Rough figures, taken from calculations and perturbed at random.

The p-type Schottky barrier height obtained with approximate r2SCAN+rVV10 with HSE06 band edges for Fm3̄m vanadium nitride (100) on a P6₃/mmc MgMoN₂ (101̄2) substrate (remark: this method failed a lab check: a barrier's change between two metals on one substrate) is about 0.52 eV.
The approximate DFT-HSE06 data give the metastable (0/-) CTL above the VBM for the Si–O complex (Si_La–Oᵢ) in A-lanthanum oxide as about 1.04 eV.
The entry for WSSe on MoS2 (remark: this method failed a lab check: barrier for holes) records the approximate r2SCAN+rVV10 with HSE06 band edges valence band offset E_v(MoS₂) − E_v(WSSe) as -0.98 eV.
Based on approximate r2SCAN+rVV10, the ideal work of separation (W_sep) for R3̄c alumina (011̄2)/P2₁2₁2₁ germanium difluoride (101) is estimated at 1.8 J m⁻².
Approximate DFT-r2SCAN predicts the energy on the Al site in the first atomic layer of In₀.₅Al₀.₅P relative to the main interface site for Sc in place of Al, Ga or In at the interface of In0.5Al0.5P on In0.5Ga0.5P(001) (1.55×10¹⁴ per cm²) to be about 0.07 eV.
In approximate DFT-HSE06, the binding energy (positive = bound) for neutral defects associated with Ge on Si's site next to S on Si's site in diamond cubic Si (Fd-3m) is about -0.26 eV.
This section concerns the P–vacancy complex (P_S–V_Mo) in molybdenite (molybdenum disulfide) (No. 194) (remark: P_S–v_Mo(0) can rearrange into a lower defect; P_S–v_Mo(-1) can rearrange into a lower defect; P_S–v_Mo can rearrange into a lower defect), whose (0/-) CTL above the VBM in approximate DFT-HSE06 is 0.40 eV.
The approximate r2SCAN with HSE06 band edges result for the p-type Schottky barrier height of silicon (110) with a Sc₅Si₃ overlayer, with Cl segregation (remark: this method failed its lab check) is 1.14 eV.
Next is the Al–vacancy complex (Al_Mg–V_Mg) in periclase (magnesium oxide), where approximate DFT-HSE06 puts the binding energy (positive = bound) for neutral defects at 6.5 eV.
Within the approximate DFT-HSE06 approximation, the binding energy (positive = bound) for neutral defects for the N–P complex (N_Ge–P_Ge) in diamond-cubic germanium (No. 227) takes the value about 1.22 eV.
